Rough figures, taken from calculations and perturbed at random

approximate HSE06 predicts that the Li_i-Mn_Ga associate in alpha-GaN has a (+/0) charge transition level below the CBM of 1.96 eV.
approximate HSE06 gives the Cl_i-Sn_Si associate in c-Si (remark: Sn_Si–Cl_i(+1) is lower with its parts further apart) a complex binding energy (positive = bound) for Fermi energy at the valence band edge of -0.07 eV.
approximate HSE06 gives the Mg_Al-C_N associate in wurtzite AlN (remark: C_N–Mg_Al(+5) can rearrange into a lower defect; C_N–Mg_Al(+5) may not be converged; C_N(+5) may not be converged) a complex binding energy (positive = bound) for C_N⁵⁺ + Mg_Al⁰ → (C_N–Mg_Al)⁵⁺ of 2.68 eV.
approximate HSE06 predicts that the Ti_Hf-N_O associate in polar orthorhombic HfO2 in #29 has a complex binding energy (positive = bound) for N_O⁻ + Ti_Hf²⁻ → (N_O–Ti_Hf)³⁻ of -0.5 eV.
approximate HSE06 gives the Ti_Ga-Be_Ga associate in beta-Ga2O3 in #12 a complex binding energy (positive = bound) for Be_Ga⁰ + Ti_Ga⁺ → (Be_Ga–Ti_Ga)⁺ of 0.09 eV.
approximate HSE06 predicts that Cl on C's site next to interstitial F in 4H-SiC in P63mc has a complex binding energy (positive = bound) for neutral pair from neutral constituents of 3.82 eV.
approximate HSE06 gives the H_i-W_Hf associate in ordered Hf0.5Zr0.5O2 in #7 (an ordered alloy) (remark: some electrons of W_Hf–H_i(-3) may be the host's own; some electrons of W_Hf–H_i(-5) may be the host's own; W_Hf–H_i(-5) may not be converged; the host may rearrange around W_Hf–H_i(-5)) a (3-/5-) charge transition level below the CBM of 0.28 eV.
approximate HSE06 gives the C_O-C_O associate in low quartz (SiO2) (remark: C_O–C_O(-2) has rearranged away from the named sites; C_O–C_O(-4) may not be converged) a (2-/4-) charge transition level above the VBM of 7.52 eV.
approximate HSE06 predicts that the Ca_Al-C_Al associate in alpha-Al2O3 has a complex binding energy (positive = bound) for C_Al⁰ + Ca_Al⁻ → (C_Al–Ca_Al)⁻ of 0.68 eV.
approximate HSE06 gives the V_O-Si_Zn associate in wurtzite ZnO in #186 (remark: Si_Zn–v_O(+4) may not be converged) a (4+/2+) charge transition level below the CBM of 1.38 eV.
approximate r²SCAN predicts that carbon hopping between interstitial positions in bulk 2H-WSe2 (q = 0) has a migration barrier within the (0 0 1) plane of 2.43 eV.